| Crystal | Space group | Functional | Modulus of rigidity [GPa] |
|---|---|---|---|
| Na2TiO3 | Cmc21 | ML-DFT-r2SCAN | 25.4 |
| BeLi<sub>2</sub>GeO<sub>4</sub> | C222<sub>1</sub>, orthorhombic | ML-r²SCAN+rVV10 | 63 |
| CaMgAlPN4 | P-3m1 | ML-DFT-r2SCAN | 107 |
| Ba-In-Pt-Rh compound Ba<sub>2</sub>In<sub>6</sub>Pt<sub>5</sub>Rh<sub>3</sub> | R3, rhombohedral | ML-DFT-r2SCAN | 31.0 |